The following values are all machine-learning estimates of the named functional's results, rather than calculations or measurements. Some random noise has been added.

Estimated binding energy (neutral pair from neutral constituents, energy cost of separating the pair) for N on O's site next to interstitial S in HfO2 (Pca21) (ML-estimated HSE06): about 1.61 eV.
The ML-estimated HSE06 complex binding energy for neutral defects (energy cost of separating the pair) for the Cr_Mo-Bi_S associate in 2H-molybdenum disulfide (No. 194) is 0.44 eV.
Evaluating the binding energy (positive if they attract) (between neutral defects) for an interstitial gold atom next to an interstitial tungsten atom (Au_i–W_i) in AlN with ML-estimated HSE06 gives 3.3 eV.
The pair binding energy (neutral charge states, negative if unbound) that ML-estimated HSE06 assigns to Si substituting for W and an adsorbed F atom side by side in WS2 monolayer is 1.55 eV.
ML-estimated HSE06 binding energy (positive if they attract) (between neutral defects) for Bi on O's site next to interstitial Co in rutile SnO2 (P42/mnm): 0.0 eV.
The ML-estimated HSE06 association energy (neutral defects, isolated defects minus complex) for the N-F pair (N_{O}–F_{i}) in magnesium oxide (Fm-3m) is about 0.7 eV.
The short answer is that the ML-estimated HSE06 E$_b$ (energy released on pairing) for neutral pair from neutral constituents for a nearest-neighbor C$_{i}$–Si$_{As}$ pair in cubic BAs is 2.0 eV.
The ML-estimated HSE06 complex binding energy (positive means attraction) for neutral pair from neutral constituents for a cadmium–silicon defect pair (Cd_B–Si_As) in cubic boron arsenide (F4̄3m) is 0.7 eV.
System: P on As's site next to interstitial Ag in zinc-blende GaAs (F-43m); functional: ML-estimated HSE06; complex binding energy (positive means attraction) for neutral defects: 0.2 eV.
For Nb_W–Si_W in 2H-tungsten(IV) selenide, the association energy (neutral defects, positive = bound) expected from ML-estimated HSE06 is -0.2 eV.
For the binding energy E_b for neutral pair from neutral constituents (positive if bound) of interstitial Hf next to interstitial Ni in rutile GeO2 (P42/mnm), ML-estimated HSE06 yields 0.0 eV.
For Ru at an interstitial site complexed with Na at an interstitial site (Ru_{i}–Na_{i}) in 2H-WS2, the pair binding energy for neutral defects (positive = bound) at the ML-estimated HSE06 level of theory is about 0.90 eV.
With exchange and correlation described by ML-estimated HSE06, the E_b for neutral pair from neutral constituents (positive if bound) for the hydrogen–carbon complex (H_Se–Cᵢ) in 2H-WSe₂ (P6₃/mmc, hexagonal) is about 3.2 eV.
Evaluating the binding energy (neutral pair from neutral constituents, isolated defects minus complex) for the H-F pair (H_O–F_i) in α-SnO with ML-estimated HSE06 gives 1.09 eV.
What does ML-estimated HSE06 give for the complex binding energy (neutral pair from neutral constituents, energy released on pairing) of the (W_Si + Wᵢ) complex in zircon (ZrSiO₄)? 3.9 eV.
Applied to Al on Cu's site next to N on O's site in Cu2O (Pn-3m), ML-estimated HSE06 gives the binding energy (positive if they attract) (between neutral defects) as 1.6 eV.
